# Estimates from a network trained on simulations for possibly hypothetical materials (not first-principles results)

- AlP/Al0.25Ga0.75As0.9375Sb0.0625 heterostructure on a (001) GaAs substrate: ML-HSE06+SOC (remark: this method failed a lab check) VBM of AlP relative to Al0.25Ga0.75As0.9375Sb0.0625 -0.9 eV
- In0.625Ga0.375As/In0.8125Al0.1875P on InP(001): ML-HSE06+SOC (remark: this method failed a lab check) VBM of In0.625Ga0.375As relative to In0.8125Al0.1875P 0.5 eV
- InAs/In0.125Al0.1875Ga0.6875As0.5625Sb0.4375 on In0.625Al0.375As(001): ML-HSE06+SOC (remark: this method failed a lab check) VBM of InAs relative to In0.125Al0.1875Ga0.6875As0.5625Sb0.4375 -0.2 eV
- Zn0.5625Cd0.4375Se/Al0.5Ga0.5As0.8125Sb0.1875 heterostructure on a (001) ZnTe substrate: ML-HSE06+SOC (remark: this method failed a lab check) VBM of Zn0.5625Cd0.4375Se relative to Al0.5Ga0.5As0.8125Sb0.1875 -0.9 eV